About these data: all values are estimated by a machine-learned model of the named method and are neither calculated nor measured. Some random noise has been added.

If you need the pairing energy (energy cost of separating the pair) for neutral pair from neutral constituents for a defect pair of nitrogen replacing oxygen and sodium replacing scandium in cubic Sc₂O₃ (Ia3̄, no. 206), ML-predicted HSE06 hybrid DFT gives 0.8 eV.
Based on ML-predicted HSE06 hybrid DFT, the Eb for neutral pair from neutral constituents (energy released on pairing) for the La_Si–Al_i pair in hafnon (hafnium(IV) silicate) is estimated at 8.1 eV.
For bismuth incorporated on the zinc sublattice next to the boron interstitial (Bi<sub>Zn</sub>–B<sub>i</sub>) in ZnO, we find the ML-predicted HSE06 hybrid DFT binding energy (positive if they attract) (between neutral defects) to be 0.1 eV.
Entry for the Cᵢ–S(O) complex in antiferrodistortive strontium titanate: ML-predicted HSE06 hybrid DFT binding energy (energy released on pairing) for neutral pair from neutral constituents = 0.04 eV.
Method: ML-predicted HSE06 hybrid DFT; property: binding energy of the complex (isolated defects minus complex) for neutral pair from neutral constituents; structure: the F interstitial neighboring the vanadium interstitial in antiferrodistortive strontium titanium oxide; value: about 4.0 eV.
Applied to the complex formed by C substituting for Zn and N substituting for S (CZn–NS) in zinc-blende ZnS (F-43m), ML-predicted HSE06 hybrid DFT gives the complex binding energy (neutral pair from neutral constituents, positive means attraction) as 5.8 eV.
The ML-predicted HSE06 hybrid DFT pairing energy for neutral pair from neutral constituents (positive = bound) for the complex formed by Co replacing Zn and a S-site vacancy (Co_Zn–V_S) in zinc-blende ZnS (No. 216) is about 1.96 eV.
Checked the ML-predicted HSE06 hybrid DFT complex binding energy (positive means attraction) for neutral pair from neutral constituents for the F_S–C_i center in zinc-blende ZnS and got 2.73 eV.
For the complex formed by substitutional Cr on the Be site and substitutional Cd on the Be site in wurtzite BeO (P6_3mc, #186), the binding energy (positive if they attract) (between neutral defects) at the ML-predicted HSE06 hybrid DFT level of theory is about 0.61 eV.
For the pairing energy for neutral pair from neutral constituents (> 0 is attractive) for the As(O)–Te(O) center in B1 MgO, the ML-predicted HSE06 hybrid DFT value is about 0.38 eV.
The Eb (neutral pair from neutral constituents, positive means attraction) obtained with ML-predicted HSE06 hybrid DFT for the Bi_N-Sc_i associate in hexagonal boron nitride is 0.9 eV.
